Rough figures, taken from calculations and perturbed at random

| crystal | system | theory | result |
|---|---|---|---|
| wurtzite GaN | empty Ga lattice site as a nearest neighbour of the C_Ga substitutional defect | approximate HSE06 | binding energy (positive if they attract) (C_Ga(+1) + v_Ga(-1) → C_Ga–v_Ga(0)) 1.94 eV |
| silicon | bismuth at a silicon site paired with germanium at a silicon site | approximate HSE06 | complex binding energy with E_F at mid-gap 0.78 eV |